Surrogate-model predictions

We ran estimated DFT-HSE06 on the v(Si)–P(C) complex in 4H-SiC [P6₃mc] and found that its pairing energy for P(C)⁺¹ + v(Si)⁻¹ -> (P(C)–v(Si))⁰ (positive means attraction) is 2.44 eV. We ran surrogate DFT-HSE06 on the Ta(Al)–Fe(Al) complex in alpha-Al₂O₃ [R-3c] and found that its pairing energy for Fe(Al)⁻¹ + Ta(Al)⁻¹ -> (Fe(Al)–Ta(Al))⁻² (positive means attraction) is 0.91 eV. We ran ML-predicted DFT-HSE06 on the Ta(Hf)–Lu(Hf) complex in HfO₂ [Pca2₁] and found that its pairing energy for Lu(Hf)⁻¹ + Ta(Hf)⁻⁵ -> (Lu(Hf)–Ta(Hf))⁻⁶ (positive means attraction) is -0.5 eV. When Ag on Si's site next to interstitial C in diamond cubic Si [Fd-3m] is calculated with estimated DFT-HSE06, the pairing energy for Ag(Si)⁻¹ + Cᵢ⁰ -> (Ag(Si)–Cᵢ)⁻¹ (positive means attraction) is 1.6 eV. When the Sr(Si)–P(Si) complex in low quartz (SiO₂) is calculated with ML-predicted DFT-HSE06, the pairing energy for neutral pair from neutral constituents (positive means attraction) is 5.93 eV. We ran ML-DFT-HSE06 on the P(O)–N(O) complex in tetragonal GeO₂ and found that its pairing energy for Fermi level at the valence band maximum (positive means attraction) is 0.16 eV. When the Fᵢ–Mg(Zn) complex in wurtzite ZnO [P6₃mc] is calculated with ML-estimated DFT-HSE06, the pairing energy for Mg(Zn)⁰ + Fᵢ⁻¹ -> (Mg(Zn)–Fᵢ)⁻¹ (positive means attraction) is 0.3 eV. We ran ML-estimated DFT-HSE06 on the Liᵢ–Fᵢ complex in wurtzite GaN [P6₃mc] and found that its pairing energy for neutral pair from neutral constituents (positive means attraction) is 3.43 eV. We ran ML-DFT-HSE06 on the W(Ga)–Ta(Zn) complex in InGaZnO₄ [P2/m] (atomically ordered alloy) and found that its pairing energy for neutral pair from neutral constituents (positive means attraction) is -0.14 eV. When the Fᵢ–Cuᵢ complex in alpha-Ge is calculated with ML-predicted DFT-HSE06, the pairing energy for neutral pair from neutral constituents (positive means attraction) is 1.21 eV. We ran ML-estimated DFT-HSE06 on Al on N's site next to S on N's site in wurtzite AlN [P63mc] and found that its pairing energy for Al(N)⁻² + S(N)⁺¹ -> (Al(N)–S(N))⁻¹ (positive means attraction) is 1.21 eV. When the Sc(Si)–B(Si) complex in β-Si₃N₄ [P6₃/m] is calculated with ML-predicted DFT-HSE06, the pairing energy for B(Si)⁰ + Sc(Si)⁰ -> (B(Si)–Sc(Si))⁰ (positive means attraction) is 1.04 eV.